Surrogate-model predictions

{"formula": "Ce(001) bonded to MgWO4(−111) (wolframite structure)", "xc": "surrogate r²SCAN+rVV10", "remark": "this method failed a lab check: a work of adhesion's change between two substrates", "interface separation energy [J m⁻²]": 2.17}
{"formula": "P6/mmm FeSn(0001) on R-3m GaGeTe(0001)", "xc": "surrogate r²SCAN+rVV10", "remark": "this method failed a lab check: work of separation", "work of separation per unit area [J m⁻²]": 0.52}